{"formula": "Y5Sn3 on α-Ga2O3(0001)", "xc": "ML-r2SCAN", "interface energy [J/m²]": -4.77}
{"formula": "NbCrN/4H-SiC (000-1) metal-semiconductor junction", "xc": "ML-r2SCAN", "interface energy [J/m²]": 0.49}
{"formula": "Nb3Rh/ZnO (0001) metal-semiconductor junction", "xc": "ML-r2SCAN", "interface energy [J/m²]": -1.41}
{"formula": "V3Sn on AlN(000-1)", "xc": "ML-r2SCAN", "interface energy [J/m²]": 2.19}